# Properties predicted by machine learning for possibly hypothetical materials

According to ML-r2SCAN+rVV10, La3AlSb in #11 has a stiffness matrix element C12 of 31 GPa.
According to ML-DFT-r2SCAN, LaMoBO6 in #69 has a stiffness matrix element C12 of 66 GPa.
According to ML-DFT-r2SCAN, SrRuZn2Ga in #123 has a stiffness matrix element C12 of 18 GPa.
According to ML-DFT-r2SCAN, Ba2Mg3AgSn4 in #115 has a stiffness matrix element C12 of 30 GPa.
At the ML-DFT-r2SCAN level, SrGeSb3 in #107 shows a stiffness matrix element C12 of 39 GPa.
According to ML-DFT-r2SCAN, Bi3La2Pd2 in #12 has a stiffness matrix element C12 of 53 GPa.
According to ML-DFT-r2SCAN, AlCd15In2 in #65 has a stiffness matrix element C12 of 43 GPa.
At the ML-DFT-r2SCAN level, La2Rh4CuP3 in P-4m2 shows a stiffness matrix element C12 of 115 GPa.
At the ML-DFT-r2SCAN level, NbIn4 in #229 shows a stiffness matrix element C12 of 45 GPa.
According to ML-DFT-r2SCAN, FeRh4 in C2/m has a stiffness matrix element C12 of 186 GPa.
At the ML-DFT-r2SCAN level, Ba2Zr6O13 in #12 shows a stiffness matrix element C12 of 77 GPa.
According to ML-r2SCAN+rVV10, C8H20AlPO in #2 has a stiffness matrix element C12 of 5 GPa.
At the ML-DFT-r2SCAN level, SnCo2Si in Fm-3m shows a stiffness matrix element C12 of 137 GPa.
According to ML-DFT-r2SCAN, Ba2ZnIn in Fm-3m has a stiffness matrix element C12 of 19 GPa.
According to ML-r2SCAN+rVV10, Sr2Ca4H3Ir2Rh in #71 has a stiffness matrix element C12 of 29 GPa.
According to ML-r2SCAN+rVV10, BiInTeS2 in #11 has a stiffness matrix element C12 of 20 GPa.
According to ML-r2SCAN+rVV10, Y8Sb3Te4S in R-3m has a stiffness matrix element C12 of 34 GPa.
At the ML-r2SCAN+U and HSE06 level, SbTe2H3C3O4 in #160 shows a stiffness matrix element C12 of 21 GPa.
At the ML-DFT-r2SCAN level, MgScAu2 in Cmcm shows a stiffness matrix element C12 of 73 GPa.
According to ML-DFT-r2SCAN, ErPdP in #194 has a stiffness matrix element C12 of 131 GPa.
According to ML-r2SCAN+rVV10, Na3In2GaGe6Se21 in #5 has a stiffness matrix element C12 of 12 GPa.
According to ML-r2SCAN+rVV10, C10H12Cu2N10Te2 in #14 has a stiffness matrix element C12 of 9 GPa.
At the ML-DFT-r2SCAN level, HfTaZn4 in #216 shows a stiffness matrix element C12 of 89 GPa.
At the ML-DFT-r2SCAN level, SrCdGa in #12 shows a stiffness matrix element C12 of 22 GPa.
At the ML-r2SCAN+rVV10 level, C6H8AgIN2 in P-1 shows a stiffness matrix element C12 of 9 GPa.
At the ML-DFT-r2SCAN level, Sr2Mg15Ru2 in R-3m shows a stiffness matrix element C12 of 24 GPa.
According to ML-DFT-r2SCAN, Sn5AuZn2 in #140 has a stiffness matrix element C12 of 53 GPa.
At the ML-DFT-r2SCAN level, HoNi4Cd in #216 shows a stiffness matrix element C12 of 115 GPa.
At the ML-DFT-r2SCAN level, Y3Rh7Cu2 in #166 shows a stiffness matrix element C12 of 133 GPa.
At the ML-r2SCAN+rVV10 level, YAlFe3Sb2As4 in #160 shows a stiffness matrix element C12 of 43 GPa.
According to ML-DFT-r2SCAN, Ce2Co2In in P4/mbm has a stiffness matrix element C12 of 56 GPa.
According to ML-DFT-r2SCAN, Y2ScSnN4 in #10 has a stiffness matrix element C12 of 96 GPa.